Sc2GeTe4 in Fd-3m, Te on Ge's site, in the growth that favours it most; ML-r²SCAN+rVV10 with HSE06 band edges (remark: further charges may be stable); formation energy with the Fermi level at midgap 1.0 eV
Sr2Nb2CdFe4O14 in C2/c, #15; ML-DFT (r2SCAN); lattice contribution to the thermal conductivity at 300 K (directional average, single isotope per element, r2SCAN + BTE) 2.0 W m⁻¹ K⁻¹
Zr4Ta4FeBi3O24 in P-31c, #163; ML-r²SCAN+U; E_form -2.9 eV/atom
CuB2C6 in P21/c; ML-DFT (r2SCAN); estimated E_g 0.0 eV
amorphous As49Ta44La7 oxynitride with 10% N; ML-DFT (r2SCAN) (remark: a learned potential made the glass); ΔE_f -2.4 eV/atom
RbTlCO3 in C2/m, #12; ML-DFT (r2SCAN); bulk modulus B 23 GPa
Al(001)/X1 oxyorthosilicate-type La2SiO5(−101) interface; ML-r²SCAN+rVV10 (remark: this method failed a lab check); ideal work of separation (W_sep) 1.0 J m-2
Fe2B in contact with AlN(0001); ML-r²SCAN with HSE06 band edges (remark: this method failed a lab check); electron barrier height 2.7 eV
amorphous Hf93Sr7 oxynitride with 12% N; ML-DFT (r2SCAN) (remark: a learned potential made the glass); dielectric constant κ (static) 20
ZrScCrInRh3 in P-3m1, Cr migration by the interstitial mechanism, path: the easiest; ML-r²SCAN on a learned potential's paths; migration energy 0.8 eV
PtGe in contact with Ga2AsP(001); ML-r²SCAN with HSE06 band edges (remark: this method failed a lab check); electron barrier height 1.2 eV
ZnGa2O4(110) with a LaInO3(100) overlayer; ML-r²SCAN+rVV10 with HSE06 band edges; valence-band offset (film minus the substrate) 0.2 eV
Mn3Cr in P4/mmm, (101) surface; ML-DFT (r2SCAN); surface energy γ 1.9 J m-2
TaRh3 on InGaP2(001); ML-r²SCAN with HSE06 band edges (remark: this method failed a lab check); electron barrier height 0.8 eV
NaPrSnRuPb2 in P-6m2, #187; ML-DFT (r2SCAN); bulk modulus B 55 GPa
Os in contact with Ga2AsP(110); ML-DFT (r2SCAN); energy per unit interface area 1.8 J m-2
a-SiO2/a-HfO2 interface with Tc–Mo oxide interlayer (cation ratio 75:25); ML-DFT (r2SCAN) (remark: a learned potential made the glass; this method failed a lab check; the HfO2 is largely crystalline); shift in threshold voltage -0.21 V
MnFe2Mo3O9 in P-1, #2; ML-r²SCAN+U; electron effective mass m* 8 m0
ordered Ga0.875Al0.125P in F-43m, #216, Si_Ga defect; ML-r²SCAN with HSE06 band edges (remark: further charges may be stable); (+1/0) charge transition level above the VBM 2.2 eV
ordered CdGe0.5Sn0.5As2 in I-4, #82, Al_Cd defect; ML-r²SCAN with HSE06 band edges (remark: further charges may be stable); (+1/0) charge transition level above the VBM 0.4 eV
LaRh4Ge6 in I-42m, #121; ML-DFT (r2SCAN); ρ(300 K) 72 μΩ cm
83TeO2·17TiO2 glass; ML-DFT (r2SCAN) (remark: a learned potential made the glass); dielectric constant κ (static) 24
KNaBr2 in R-3m, (10-11) surface; ML-r²SCAN+rVV10; surface energy γ 0.3 J m-2
ordered Cs0.5Na0.5AgSe in Pnma, #62, at 300 kelvin; ML-DFT (r2SCAN); κ_lat without phonon-isotope scattering 0.4 W m⁻¹ K⁻¹